Task: estimate the ML-r²SCAN+rVV10 result for rock-salt NbN(100) with an orthorhombic Bi2O2S(021) overlayer (remark: this method failed a lab check).
Answer: work of separation 1.07 J/m²

Q: What does ML-r²SCAN+rVV10 give for the Pd(111)–ML PtTe2 interface?
A: The unrelaxed separation energy per unit area is 1.93 J/m².

Task: estimate the ML-r²SCAN+rVV10 result for a Na(110)/PbWO4(101) (scheelite structure) stack (remark: this method failed a lab check).
Answer: work of separation 0.62 J/m²

Q: What does ML-r²SCAN+rVV10 give for Td-TaIrTe4(001) with a hexagonal YSi2(10-10) overlayer (remark: this method failed a lab check)?
A: The work of separation is 0.44 J/m².